Al2Si2O7 (P43212, no. 96) by ML-DFT-r2SCAN → high-frequency relative permittivity 2.69
(Sr0.66Pb0.34)O glass by ML-r2SCAN+rVV10 (remark: a learned potential made the glass) → formation energy E_f -2.30 eV atom⁻¹
TbInCu3Te6Au3 (P1), (001) surface, from the bulk band edges by ML-DFT-HSE06 (remark: 4f levels left out) → VBM depth below vacuum 5.22 eV
NbN(100)/1L-PdSe2 contact by ML-r2SCAN+rVV10 with HSE06 band edges (remark: this method failed a lab check) → n-type Schottky barrier height 0.85 eV
Ba7Ca8Cu21 (C2/m) by ML-DFT-r2SCAN → estimated electronic band gap 0.00 eV
Rh6Ni3Cu4La12 (Pmmn, no. 59) by ML-DFT-r2SCAN → ωp 2.22 eV
Mg5Sc3O9F (Pnma, no. 62), substitutional N impurity at the O site (N(O)) by ML-r2SCAN with HSE06 band edges (remark: further charges may be stable) → (0/-) defect level above the top of the valence band 2.06 eV
Sn2ZrMg (Cmcm, no. 63) by ML-DFT-r2SCAN → enthalpy of formation -0.29 eV atom⁻¹
PdBe3Te4 (P42/mmc, no. 131) by ML-r2SCAN+rVV10 → incompressibility 61 GPa
Mg-Al-Si-Sc-O glass (cation ratio Mg:Al:Si:Sc = 47:35:12:6) by ML-DFT-r2SCAN (remark: a learned potential made the glass) → energy of formation -3.03 eV atom⁻¹
K2CoI4 (P21/m) by ML-DFT-HSE06 → high-frequency relative permittivity 3.31
CsH2SBr (Pmma, no. 51) by ML-r2SCAN+rVV10 → effective mass of a hole (m*h) 2.03 m0
C solute in Ir at 500 K by ML-DFT-r2SCAN → grain-boundary segregation free energy ΔG_seg -1.23 eV
LiAgTiF6 (P321) by ML-DFT-r2SCAN → effective mass of a hole (m*h) 15.9 m0
HfScZn7Pt7 (Pmn21), Pt migration by the vacancy mechanism, path: the easiest by ML-r2SCAN on a learned potential's paths → E_mig 1.67 eV
hexagonal MoSe2(0001) with a tetragonal ZrO2(001) overlayer by ML-r2SCAN+rVV10 with HSE06 band edges → valence band offset of the film with respect to the substrate -3.40 eV
Cu(111) in contact with scheelite-structured PbWO4(001) by ML-r2SCAN+rVV10 with HSE06 band edges → n-type Schottky barrier height 1.38 eV
DyOF (R-3m, no. 166), substitutional Hf impurity at the Dy site (Hf(Dy)), at the chemical potential limit most favorable to the defect by ML-r2SCAN with HSE06 band edges (remark: further charges may be stable) → formation energy for EF in the middle of the band gap -0.97 eV
AuIn2(111)/1L-SnS2 contact by ML-r2SCAN+rVV10 with HSE06 band edges (remark: this method failed a lab check) → n-type Schottky barrier height 0.18 eV
V3O8 (Pmma) by ML-DFT-HSE06 → estimated electronic band gap 0.17 eV
Sr(111) in contact with wurtzite-structured AlN(11−20) by ML-r2SCAN+rVV10 with HSE06 band edges → n-type Schottky barrier height 2.31 eV
Sc3NiAl3Cr2 (P-62m) by ML-DFT-r2SCAN → enthalpy of formation -0.36 eV atom⁻¹
Ca2B2Ga (P-6m2, no. 187) by ML-DFT-r2SCAN → enthalpy of formation -0.33 eV atom⁻¹
amorphous Sb35Ga28Si37 by ML-r2SCAN+D3 (remark: a learned potential made the glass) → energy of formation -0.20 eV atom⁻¹
Ru3TaSc2 (Cmmm, no. 65) by ML-DFT-r2SCAN → incompressibility 190 GPa
NaSbO3/BiAl0.75Sc0.25O3 heterojunction on BiAl0.75Sc0.25O3(001) by an ML model of a dielectric-dependent hybrid+SOC (remark: this method failed a lab check) → conduction band offset of the second layer with respect to the first layer 1.16 eV
SrCu4Ag8 (I4/mmm) by ML-DFT-r2SCAN → estimated electronic band gap 0.00 eV
Fm-3m ZrN(100) on P-42m AgIn5Se8(001) by ML-r2SCAN+rVV10 with HSE06 band edges (remark: this method failed a lab check) → n-type Schottky barrier height 0.18 eV
(1 3 0) FeCsAsF6 surface (C2, no. 5) by ML-r2SCAN+U → VBM depth below vacuum 4.93 eV
ITZO glass (In:Zn:Sn = 50:42:8) by ML-DFT-r2SCAN (remark: a learned potential made the glass) → total dielectric constant (electronic + ionic) 15.0
FeCoAu2 (P4/mmm) by ML-DFT-PBEsol → intrinsic resistivity at 300 K 5.9 μΩ·cm
SrSi7As10 (P1, no. 1), vacant As site (Va(As)) by ML-r2SCAN with HSE06 band edges (remark: further charges may be stable) → (+/0) defect level above the top of the valence band 0.59 eV